Crystal & Functional & Remark & Density [g/cm³] \\
\hline
amorphous Ge17Si11S57Te15 & ML-r2SCAN+rVV10 & a learned potential made the glass & 2.94 \\
a-(Hf0.46Si0.31Zr0.23)O2 & ML-r2SCAN+rVV10 & a learned potential made the glass & 6.24 \\
a-Si36.7Ca2.8O29N31.5 & ML-r2SCAN+rVV10 & a learned potential made the glass & 2.76 \\
a-Ti12Nb12Al7.1Ta1.3O67.7 & ML-r2SCAN+rVV10 & a learned potential made the glass & 4.24 \\
amorphous silver-germanium-antimony-sulfur (17 at.% Ag, 58 at.% Ge, 2 at.% Sb and 23 at.% S) & ML-r2SCAN+rVV10 & a learned potential made the glass & 5.41 \\
a-Te23.4Ga3.7Sn3.7Si3.1O66 & ML-r2SCAN+rVV10 & a learned potential made the glass & 5.32 \\
amorphous germanium-selenium (63 at.% Ge and 37 at.% Se) & ML-r2SCAN+rVV10 & a learned potential made the glass & 4.90 \\
a-Si34.4B4.7O31.1N29.8 & ML-r2SCAN+rVV10 & a learned potential made the glass & 2.61 \\
amorphous indium-cobalt-selenium (43 at.% In, 31 at.% Co and 26 at.% Se) & ML-r2SCAN+rVV10 & a learned potential made the glass & 6.89 \\
a-Ga28.6Hf3.8Zr3.4Te2.3O61.9 & ML-r2SCAN+rVV10 & a learned potential made the glass & 5.77 \\
amorphous arsenic-antimony-tellurium (32 at.% As, 13 at.% Sb and 55 at.% Te) & ML-r2SCAN+rVV10 & a learned potential made the glass & 5.55 \\
a-In23Ge8.9Hf5.2O62.8 & ML-r2SCAN+rVV10 & a learned potential made the glass & 6.69 \\
amorphous Sb69Si19Ga12 oxide & ML-r2SCAN+rVV10 & a learned potential made the glass & 5.01 \\
molybdenum-tantalum-boron amorphous alloy (69 at.% Mo, 17 at.% Ta and 14 at.% B) & ML-r2SCAN meta-GGA & a learned potential made the glass & 10.84 \\
a-Ta11.9La9.2Al7.5Hf5.5O65.9 & ML-r2SCAN+rVV10 & a learned potential made the glass & 6.97 \\
melt-quenched amorphous silicon boron oxynitride (B/(Si+B) = 0.19, N/(N+O) = 0.21) & ML-r2SCAN+rVV10 & a learned potential made the glass & 2.29 \\